# Surrogate-model predictions

With ML-DFT-r2SCAN, we obtain for the Sc–Zr antisite pair in ScZrV4 in F-43m (charge: 0) a site-exchange energy for two neighboring atoms of -0.12 eV.
With ML-r2SCAN+U, we obtain for the Cr–Ac antisite pair in BaAcCrO4 in I4mm (charge: 0) a site-exchange energy for two neighboring atoms of 5.43 eV.